Values estimated by a neural network for materials that may not exist (not simulated directly).

When Hf3Pd7 (201) (C2/m, #12) is calculated with ML-r²SCAN, the work function Φ is 4.4 eV.
When the NbGa3 (001) [I4/mmm]/As2Te3 (100) [C2/m] interface is calculated with ML-r2SCAN+rVV10 with HSE06 band edges (remark: this method failed a lab check), the Ec − EF at the interface is 0.2 eV.
We ran ML-r2SCAN+rVV10 on Re (0001) in contact with PdCoO2 (01−11) (delafossite structure) (remark: this method failed a lab check) and found that its work of separation (WoS) is 3.1 J/m².
We ran ML-RPBE on the (112) surface of Tb2Ru3Ge5 (Ibam) and found that its ΔE_C (RPBE) is 2.4 eV.
When Ca2LaAlSe5 (P2, #3) is calculated with ML-r²SCAN, the hole effective mass is 1.0 mₑ.
We ran ML-HSE06+SOC on Cu2HgGeTe2S2 (C2, #5) and found that its me* is 0.10 mₑ.
When Pd6AlSe2 (I4mm, #107) is calculated with ML-r²SCAN, the estimated Eg is 0.0 eV.
We ran ML-r²SCAN on the a-SiO2/a-HfO2 interface with Mg–Al oxide interlayer (cation ratio 75:25) (remark: a learned potential made the glass; this method failed a lab check; the HfO2 is largely crystalline) and found that its ΔVth is -0.25 V.
When glassy 61.6SiO2·16.3Al2O3·22.1TiO2 is calculated with an ML model of a learned potential, the specific mass is 2.5 g/cc.
When glassy Sr0.53Si0.34Ta0.13O1.234N0.201 is calculated with ML-r²SCAN (remark: a learned potential made the glass), the formation energy E_f is -2.9 eV per atom.
When Lu2Zr6N (10-11) (P-3m1, #164) is calculated with ML-r²SCAN, the surface energy per unit area is 1.7 J/m².
We ran ML-r²SCAN on RhTh2Be6C3 (21-30) (P6/mmm, #191) and found that its surface energy per unit area is 1.7 J/m².
We ran ML-r2SCAN with HSE06 band edges on the point defect Ga_{Bi} in Ca2BiVO6 (Cmc2_1, #36) (at the chemical potential limit most favorable to the defect) (remark: further charges may be stable) and found that its ΔHf (EF = E_VBM + Eg/2) is 1.2 eV.
When glassy Sb7Se67S26 is calculated with an ML model of a learned potential, the specific mass is 3.8 g/cc.
We ran ML-r²SCAN on SnMg3 (103) (I4/mmm, #139) and found that its surface energy per unit area is 0.6 J/m².
When the point defect V_{B} in Na3GeBO4 (Cmm2, #35) is calculated with ML-r2SCAN with HSE06 band edges (remark: further charges may be stable), the charge-state transition level (+1/0) referenced to the VBM is 1.0 eV.
We ran ML-r2SCAN+rVV10 on the NbPtTe5 homobilayer (remark: this method failed a lab check) and found that its interlayer separation energy is 0.35 J/m².
We ran ML-r²SCAN on alpha-SrGe(PO4)2 (temperature: 300 K) and found that its lattice thermal conductivity κl in the absence of isotopic disorder is 4 W/(m K).
We ran ML-r2SCAN+rVV10 on glassy Ta15Ti13Te72 (remark: a learned potential made the glass) and found that its modulus of elasticity in tension is 28 GPa.
We ran ML-r²SCAN on the a-SiO2/a-HfO2 interface with Sn–Ta oxide interlayer (cation ratio 75:25) (remark: a learned potential made the glass; this method failed a lab check; the HfO2 is largely crystalline) and found that its ΔVth is -0.09 V.
When the point defect Rh_{Ta} in Sr2RhTaO6 (I4/m, #87) (at the chemical potential limit most favorable to the defect) is calculated with ML-r2SCAN with HSE06 band edges (remark: further charges may be stable), the ΔHf (EF = E_VBM + Eg/2) is -0.3 eV.
We ran ML-r²SCAN on Sr2MgH6O6 (I-4) and found that its shear modulus G is 25 GPa.
When RbYGeS5 (P1, #1) is calculated with ML-r²SCAN, the static relative permittivity is 9.
We ran ML-r2SCAN+rVV10 on glassy Si0.55Al0.27Zr0.12B0.06O0.824N0.674 (remark: a learned potential made the glass) and found that its modulus of elasticity in tension is 152 GPa.